Values estimated by a neural network for known or invented materials.

| formula | theory | remark | result |
|---|---|---|---|
| In0.5625Al0.0625Ga0.375As/In0.125Ga0.875As0.375Sb0.625 on GaSb(001) | ML-HSE06 + spin-orbit coupling | this method failed a lab check | barrier height for holes going from the first layer to the second layer -0.35 eV |
| crystalline OsW on amorphous ZrO2 with 4.5 O/nm² between them | ML-r2SCAN | a learned potential made the glass | unrelaxed W_ad 3.01 J/m2 |